# Machine-learning estimates for known or invented materials

Calculations on the cobalt titanium oxide Co2Ti3O8 in I4 with ML-r2SCAN+U yield an estimated minimum direct band gap of 2.40 eV. Calculations on Mg2 Mn1 O6 Si1 in P21 with ML-HSE06 yield an estimated minimum direct band gap of 3.31 eV. Calculations on Ga7 Ge1 O28 Si7 Tc1 in P1 with ML-HSE06 yield an estimated minimum direct band gap of 2.77 eV. With ML-r2SCAN, we obtain for the yttrium silver selenide YAgSe2 in P21/c an estimated minimum direct band gap of 1.35 eV. With ML-r2SCAN, we obtain for B1 Li1 O4 Zn1 in R3 an estimated minimum direct band gap of 3.49 eV. Calculations on Ca2 N4 Sb1 Sc1 in P2/c with ML-HSE06 yield an estimated minimum direct band gap of 2.63 eV. With ML-r2SCAN+U, we obtain for the vanadium tantalum oxide V2TaO6 in C2 an estimated minimum direct band gap of 0.75 eV. Calculations on B1 Ca1 Cd1 Cl1 N2 in C2/c with ML-HSE06 yield an estimated minimum direct band gap of 3.87 eV. Calculations on Bi2 S1 Se2 in P-3m1 with ML-rev-vdW-DF2 yield an estimated minimum direct band gap of 0.43 eV. Calculations on Cs2BePb in P42/m with ML-HSE06 yield an estimated minimum direct band gap of 1.05 eV. Calculations on the thorium technetium oxide Th2TcO6 in C2 with ML-r2SCAN+U yield an estimated minimum direct band gap of 1.74 eV. Calculations on Gd4 N4 Se3 in Amm2 with ML-r2SCAN yield an estimated minimum direct band gap of 1.43 eV. Calculations on the rubidium scandium gallium chloride Rb2ScGaCl6 in R-3 with ML-HSE06 yield an estimated minimum direct band gap of 3.86 eV. Calculations on the copper cadmium fluoride CuCd2F6 in Cmce with ML-r2SCAN+U yield an estimated minimum direct band gap of 3.09 eV. Calculations on NaSr4Ga2B8O18Br3 in P42nm with ML-HSE06 yield an estimated minimum direct band gap of 5.20 eV. Calculations on the potassium zinc tin phosphide K2Zn3SnP4 in Ibam with ML-HSE06 yield an estimated minimum direct band gap of 1.18 eV.